At the ML-r²SCAN level, monoclinic Y6MnGe2O (C2/m, no. 12) shows an estimated energy band gap of 0.00 eV. At the ML-r2SCAN+rVV10 level, monoclinic IrF4 (iridium tetrafluoride) (P2/c, no. 13) shows an estimated energy band gap of 0.44 eV. According to ML-DD-RSH-CAM, F on O's site in CaZrV2O8 (I-4m2) (remark: further charges may be stable) has a (0/+) defect level above the top of the valence band of 3.25 eV. According to ML-HSE06, C on Se's site in Er2MgSe4 (Fd-3m) (remark: further charges may be stable; 4f levels left out) has a (0/+) defect level above the top of the valence band of 0.81 eV. According to ML-r2SCAN with HSE06's shift, glassy Ti44Ge39Se17 (remark: a learned potential made the glass; this method failed a lab check) has an estimated Tauc gap of 2.23 eV. According to ML-r2SCAN+rVV10, tetragonal Rb2PoBr6 (I4/m, no. 87) has a hole eff. mass of 2.03 m₀. According to ML-r2SCAN+rVV10, orthorhombic LaAgSnTe3 (Cmcm, no. 63) has an E_form of -0.84 eV per atom. At the ML-r²SCAN level, melt-quenched amorphous Co67Ni24Hf9 (remark: a learned potential made the glass) shows a gravimetric density of 9.90 g/cm³. According to ML-RPBE, hexagonal ReNi7(0001) (P-6m2, no. 187) has a DFT-RPBE adsorption energy E_ads of C of 2.09 eV. At the ML-r2SCAN+rVV10 with HSE06 band edges level, 1L BiOBr in contact with Ta (110) (remark: this method failed a lab check) shows an n-type SBH of -0.63 eV. According to ML-r²SCAN, tetragonal Ag4PbBi3(100) (I4/mcm, no. 140) has a workfunction of 4.22 eV. At the ML-PBEsol level, monoclinic Ti2NbGaB8 (C2, no. 5) shows a shear modulus of elasticity of 187 GPa.